Neural-network predictions for real and hypothetical materials (not calculations):

| crystal | symmetry | method | me* [m_e] |
|---|---|---|---|
| CsTl3(ThO3)2 | P-3 | ML-r2SCAN meta-GGA | 0.63 |
| Ra5SiO4Cl6 | #15 | ML-r2SCAN meta-GGA | 0.39 |